Approximate values from a learned model for materials that may not exist (not calculations)

[ML-r2SCAN shifted to the HSE06 gap] AcV5O14 (P2_1/c): optical absorption coefficient for vertical transitions at a wavelength of 589 nm = 0.0 per μm